Machine-learning estimates, not calculations

P-6m2 MoC(11-20)/P3_121 GeO2(10-11) junction; estimated r2SCAN+rVV10 (remark: this method failed a lab check: work of separation); work of separation (WoS): 2.31 J/m²
Fm-3m Ag(110) on Cmcm Sr3Sn2O7(100); estimated r2SCAN+rVV10 (remark: this method failed a lab check: work of separation); work of separation (WoS): 0.73 J/m²
Fm-3m Ag(100) on Fd-3m Ca2Ta2O7(110); estimated r2SCAN+rVV10 (remark: this method failed a lab check: work of separation); work of separation (WoS): 0.51 J/m²
Fm-3m Ni(111)/Pm-3m YPd3(111) junction; estimated r2SCAN+rVV10; work of separation (WoS): 3.39 J/m²
P2_1/c MoO2(100)/Fm-3m Au(111) junction; estimated r2SCAN+rVV10; work of separation (WoS): 1.12 J/m²
Pm-3m Sc3InN(110) on Fd-3m ZrW2(110); estimated r2SCAN+rVV10; work of separation (WoS): 3.05 J/m²
I-42d MgGeP2(100) on Pm-3m SrTiO3(100); estimated r2SCAN+rVV10; work of separation (WoS): 0.81 J/m²
Pm-3m YPd3(111)/P4_2/mnm SnO2(101) junction; estimated r2SCAN+rVV10 (remark: this method failed a lab check: work of separation); work of separation (WoS): 2.31 J/m²
Pm-3m Po(100)/Fm-3m Co2FeAl(110) junction; estimated r2SCAN+rVV10; work of separation (WoS): 1.74 J/m²
Fm-3m Al(110)/R-3m GeSb2Te4(0001) junction; estimated r2SCAN+rVV10 (remark: this method failed a lab check: work of separation); work of separation (WoS): 0.56 J/m²
In(101) on LaPO4(001) (monazite structure); estimated r2SCAN+rVV10 (remark: this method failed a lab check: a work of adhesion's change between two substrates); interfacial cleavage energy: 0.46 J/m²
Na(110)/Al-terminated Ti2AlN(0001) interface; estimated r2SCAN+rVV10 (remark: this method has passed no lab check, and failed one on pairs that react); interfacial cleavage energy: 0.92 J/m²